Estimated by a model fitted to DFT

{"formula": "cubic YPt₃(100) with a hexagonal Co(0001) overlayer", "xc": "ML-estimated r2SCAN+rVV10", "interfacial work of separation [J/m²]": 3.92}
{"formula": "P-6m2 TaN(10-10) on Pnma GaO2H(100)", "xc": "ML-estimated r2SCAN+rVV10", "remark": "this method failed a lab check: work of separation", "interfacial work of separation [J/m²]": 1.01}
{"formula": "orthorhombic YAlO₃(110) with a tetragonal GeO₂(101) overlayer", "xc": "ML-estimated r2SCAN+rVV10", "interfacial work of separation [J/m²]": 2.08}
{"formula": "δ-NbN(100) with a tetragonal SrGa₄(103) overlayer", "xc": "ML-estimated r2SCAN+rVV10", "interfacial work of separation [J/m²]": 1.22}